Values estimated by a neural network for known or invented materials (not simulated directly)

- Re in Ta at 600 K: ML-r2SCAN grain boundary segregation free energy -0.15 eV
- Li in Mo at 550 K: ML-r2SCAN grain boundary segregation free energy -0.58 eV
- Se-doped Au at 650 K: ML-r2SCAN grain boundary segregation free energy -0.47 eV
- Au in Al at 650 K: ML-r2SCAN grain boundary segregation free energy -0.44 eV
- Rh-doped Ru at 450 K: ML-r2SCAN grain boundary segregation free energy -0.19 eV
- Sb-doped Mo at 550 K: ML-r2SCAN grain boundary segregation free energy -1.15 eV
- Ge-doped Pd at 550 K: ML-r2SCAN grain boundary segregation free energy -0.61 eV
- N-doped Cu at 450 K: ML-r2SCAN grain boundary segregation free energy -0.66 eV
- C-doped Ni at 700 K: ML-r2SCAN grain boundary segregation free energy -0.80 eV
- P-doped Ru at 750 K: ML-r2SCAN grain boundary segregation free energy -1.40 eV
- Ge-doped W at 550 K: ML-r2SCAN grain boundary segregation free energy -1.52 eV
- As in Cu at 650 K: ML-r2SCAN grain boundary segregation free energy -0.60 eV
- Sc in Cu at 500 K: ML-r2SCAN grain boundary segregation free energy -0.84 eV
- Se-doped Cu at 900 K: ML-r2SCAN grain boundary segregation free energy -0.78 eV
- Sn-doped W at 600 K: ML-r2SCAN grain boundary segregation free energy -1.55 eV
- Zn-doped Ag at 450 K: ML-r2SCAN grain boundary segregation free energy -0.13 eV
- Pd-doped Rh at 550 K: ML-r2SCAN grain boundary segregation free energy -0.24 eV
- N in Cu at 400 K: ML-r2SCAN grain boundary segregation free energy -0.68 eV
- Zn in Ni at 850 K: ML-r2SCAN grain boundary segregation free energy -0.17 eV
- Br-doped Ag at 500 K: ML-r2SCAN grain boundary segregation free energy -0.55 eV
- Zn-doped Ru at 500 K: ML-r2SCAN grain boundary segregation free energy -0.47 eV
- I in W at 850 K: ML-r2SCAN grain boundary segregation free energy -2.32 eV
- Tl in Cu at 400 K: ML-r2SCAN grain boundary segregation free energy -0.77 eV
- Ga-doped Ag at 600 K: ML-r2SCAN grain boundary segregation free energy -0.19 eV
- O in Al at 800 K: ML-r2SCAN grain boundary segregation free energy -0.30 eV
- Pt in Rh at 750 K: ML-r2SCAN grain boundary segregation free energy -0.22 eV
- B-doped Al at 450 K: ML-r2SCAN grain boundary segregation free energy -0.86 eV
- Ti-doped Ni at 650 K: ML-r2SCAN grain boundary segregation free energy -0.39 eV
- H-doped Ta at 550 K: ML-r2SCAN grain boundary segregation free energy -0.62 eV
- Cl-doped Al at 550 K: ML-r2SCAN grain boundary segregation free energy -1.41 eV
- Pb-doped Au at 650 K: ML-r2SCAN grain boundary segregation free energy -0.46 eV